Machine-learning estimates, not calculations

ML-predicted DFT (r2SCAN) gives S interstitial migration in zinc-blende aluminium arsenide (F-43m) (q = -2) a migration barrier of 1.28 eV. ML-predicted DFT (r2SCAN) gives the Fe–vacancy pair moving on the Al sublattice in θ-aluminum(III) oxide (C2/m) (q = -4) a migration barrier of 2.42 eV.